{"formula": "Zr3Ru5B2", "sg": "P4/mbm, tetragonal", "xc": "ML-r2SCAN", "ε2 at 1.5 eV excluding the intraband (Drude) term": 17.9}